## junction between In0.0625Al0.75Ga0.1875Sb and CdS0.5Se0.3125Te0.1875, coherently strained to (001)-oriented GaSb
ML-HSE06 + SOC results
remark: this method failed a lab check
electron barrier from the first layer into the second: -1.1 eV

## copper titanium telluride (Cu3Ti4Te8) in P-3m1
ML-r²SCAN+rVV10 results
energy of formation: -0.6 eV per atom